compound; space group; case; method; remark; result
Ca₃MgO; Pm-3m; neutral O vacancy, O-rich limit; ML-r²SCAN+U; -; E_f 7.10 eV
amorphous As26Sb15Ge4Te46Se9; -; -; an ML model of a learned potential; -; density 5.43 g/cm3
LaRuPS; P4/nmm; -; ML-r²SCAN; -; estimated band gap 0.00 eV
CrMn₂AsN; I4/mcm; -; ML-r²SCAN; -; E_form -0.46 eV/atom
Hf₂₀Si₃Sn₂Ge₁₅; P2₁/m; Ge/Si site exchange, charge: 0; ML-r²SCAN; -; energy required to interchange two atoms on nearby lattice sites -0.01 eV
SrMgAu₄Zn₂; R-3m; -; ML-r²SCAN; -; E_form -0.49 eV/atom
ZrTe (11-20) deposited on In₄Sn₃O₁₂ (01-1); -; -; ML-r²SCAN+rVV10; this method failed a lab check; ideal work of separation 2.33 J/m^2
sodium aluminum dioxide (NaAlO₂); R-3m; neutral O vacancy, O-rich limit; ML-r²SCAN; -; E_f 7.36 eV
Li₂ZnMo₂O₈; R3; -; ML-r²SCAN; -; estimated band gap 4.41 eV
NiAl(110) on ZnTiO3(10−14) (ilmenite structure); -; -; ML-r²SCAN+rVV10; this method failed a lab check; ideal work of separation 1.22 J/m^2
InAlAs2; P-4m2; Mn on In's site; ML-HSE; further charges may be stable; transition level ε(−1/0) measured from the VBM 0.20 eV
Ba₂Sr₂CuTi₅O₁₅; Amm2; -; ML-HSE; -; E_form -3.05 eV/atom
Ca₂₀Sn₂₁GeAu₇; C2/m; -; ML-r²SCAN; -; plasma energy ħω_p 2.24 eV
Er/AlGaN₂ (000-1); -; -; ML-r²SCAN with HSE06 band edges; "this method failed a lab check; 4f levels left out"; n-type Schottky barrier 1.48 eV
Ba₂SrTaO₆; P2₁/c; (001) facet; ML-r²SCAN+rVV10; -; specific surface energy 0.85 J/m^2
Ca₅N₂Se₂; C2/m; -; ML-r²SCAN+rVV10; -; electron band mass 0.38 m_e